# Estimates from a network trained on simulations for possibly hypothetical materials

ML-r2SCAN+rVV10 run on SnO (Pbcm), neutral O vacancy, O-rich finished: defect formation enthalpy ΔH_f = 4.3 eV
ML-r2SCAN meta-GGA run on CuIn₄Sc₅ (P4/mmm) finished: predicted energy gap = 0.0 eV
ML-r2SCAN+rVV10 run on non-crystalline GaGeSe (atomic ratio Ga:Ge:Se = 39:3:58) (remark: a learned potential made the glass) finished: dens. = 4.8 g cm⁻³
ML-r2SCAN+rVV10 run on Rb₂Se₁₄Zn₁₃ (001) surface (P4̄m2) finished: surface energy per unit area = 0.5 J/m^2
ML-r2SCAN meta-GGA run on Ba₄Ga₁₅Ge₂₁O₈ (112) surface (P4/mmm) finished: work function φ = 4.1 eV
ML-r2SCAN meta-GGA run on Ga₂O₄Zn (0001) surface (R3̄) finished: surface energy per unit area = 1.2 J/m^2
ML-r2SCAN+rVV10 run on CoCs₂P₂Se₆ (R3̄) (remark: without LO-TO splitting) finished: highest-frequency Γ mode without LO–TO splitting = 487 cm⁻¹
ML-r2SCAN+rVV10 with HSE06 band edges run on palmierite-type Ba₃V₂O₈(011̄2) contacted by rhombohedral Sb(0001) (remark: this method failed a lab check) finished: electron injection barrier = 2.1 eV